Estimates, from a fitted model

ML-estimated band-gap energy [eV]
Ga₂Li₂SiS₆ 4.07
Cu₄Gd₄Cs₂S₉ 2.00
Cd₃Cs₂Te₂S₂ 2.67
KB₀.₀₆Au₀.₉₄I₄O₁₂ 2.63
Hg₀.₈₅Cd₀.₁₅Se 0.55
Ca2O3 4.77
K₆SeBr₄ 3.75
CrCa₂SbO₆ 2.62
W₂Rb₂O₇ 3.59
Au₃Cu₃Cs₄S₅ 2.55
CuRbGeSe₃ 1.45
Pb₀.₁₅Zn₅.₈₅O₅Cl₂ 3.56
Cd₀.₂In₀.₈₆Sb₀.₈Te₀.₁₄ 0.31
InDyCeNaS₅ 2.04
Ag₃Bi₁₁O₁₇Rb₄S₃ 1.95
Sn₀.₉₂Fe₀.₀₈O₂ 3.64
Li₂SiTeO₆ 5.12
Sr2SmTaS6 1.66
Na₀.₉₅MgAg₀.₀₅F₃ 7.41
ZrMg₂Se₂S₂ 2.15
Cd₀.₀₅Cu₀.₉₅I₂ 1.59
SnZnNa₂S₄ 2.59
Cd₀.₉Cu₀.₁O 2.23
Ca₃.₃₅Pr₀.₆₆Pb₀.₀₃Sb₂.₉₇ 0.73
P4/mmm Bi₁.₄₉Sb₀.₅₁YO₄Cl 2.20
IS 2.29
CuIn₃Rb₂Se₆ 1.59
Pt₂Y₂O₇ 2.01
Eu₂Mn₀.₇Sr₀.₃Ge₂S₆O 2.43
La₀.₀₂₉₄Gd₀.₉₅₀₆Eu₀.₀₁Tb₀.₀₁AlO₃ 6.97
Na₃Ag₉P₄S₁₆ 2.66
SnBrO 2.82